Machine-learning estimates, not calculations

[ML-estimated HSE06] alpha-quartz SiO2 (space group P3221), As at a site normally held by Si next to a single Ag atom replacing Si (remark: shallow levels aren't counted): transition level above valence band (0/-1) = 2.45 eV
[estimated HSE06] ceria (CeO2) (space group Fm-3m), vacancy on the Ce sublattice directly beside Cu on the Ce sublattice (remark: shallow levels aren't counted): ε(-4/-5) referenced to the valence band edge = 1.85 eV
[ML-HSE06] hexagonal GeO2, Te on O's site next to interstitial H (remark: shallow levels aren't counted): charge transition level (+1/-1) below the conduction band minimum = 0.88 eV
[ML-predicted HSE06] diamond, Cu atom at an interstitial site beside a C_i interstitial: binding energy evaluated at mid-gap = 2.99 eV